Approximate values: calculated results with some random noise added.

Applied to the interface of Zn₀.₀₆₂₅Cd₀.₉₃₇₅S₀.₁₂₅Te₀.₈₇₅ with CdTe on CdTe(001), approximate HSE06+SOC gives the conduction band step from Zn₀.₀₆₂₅Cd₀.₉₃₇₅S₀.₁₂₅Te₀.₈₇₅ to CdTe as 0.22 eV.
For Sb in place of Ge or Si at the interface of Ge on Si(110) (1.59×10¹⁴ per cm²), approximate r²SCAN gives the segregation energy from bulk Ge as about -0.1 eV.
For F4̄3m GaN(110) covered by Fm3̄m Mg₂Si(110), approximate r2SCAN+rVV10 with HSE06 band edges gives the conduction band step from GaN to Mg₂Si as about -0.4 eV.
Going by approximate HSE06, the (2-/0) charge transition level below the CBM for interstitial F neighboring interstitial F (Fᵢ–Fᵢ) in α-Ge should be about -0.2 eV.
